Estimates, from a fitted model

# ML-estimated Debye characteristic temperature [K]; ML-estimated bulk modulus [gigapascals]; ML-estimated atomic volume [Å³]; ML-estimated highest zone-centre phonon frequency [THz]
Mo6Se6N [Fd-3m] = 222 62 19.80 16.8
Au4Ni7As6 (gold nickel arsenide) [No. 229] = 239 142 14.65 8.22
SnNi3N (tin nickel nitride) = 286 168 11.68 16.3
NaTaSe2 = 280 73 20.0 8.37
Mn0.1V0.9CoSiRu [F-43m] = 399 238 12.35 10.2
Ca2YCu1.8Co1.2O6.85 = 449 119 11.97 19.6
intermetallic CeHfNi3 = 225 115 16.09 8.05
AgBi2Pd = 155 75 23.2 4.80